Estimates, from a fitted model

For each compound: ML-estimated elastic constant c44 [GPa]; ML-estimated polycrystalline Young's modulus [GPa]; ML-estimated atomic volume [Å³]
EuCo 19.3, 52, 23.1
Ta₀.₀₁Ni₂.₉₉Ge 108, 236, 11.36
ZrMn₂Pd₇ 83, 179, 15.32
Ti₀.₆Fe₂.₄ 90, 201, 12.55
N₃Ge 54, 130, 12.16
LiMgF₃ 56, 125, 9.81
Rb₃LiCr₂O₈ 12.3, 33.1, 17.24
N₀.₇₅C₁.₂₅ 8.6, 52, 11.75
rhombohedral SnCl₅ (R32, no. 155) 4.07, 11.4, 31.9
Ta₀.₉₂Nb₀.₀₈Sb₁.₀₆ 84, 187, 20.7
PdTe₃ 27.4, 67, 25.5
YGa₃ 38.9, 96, 19.26
CaMoS₃O₁₂ 23.3, 53, 13.74
Ba₂Li₃Cu₄F₁₅ 27.6, 71, 12.09
Nb₀.₉₀₉Pt₁.₉Au₀.₁ 122, 274, 15.70
V₀.₃Co₀.₇ 128, 231, 11.38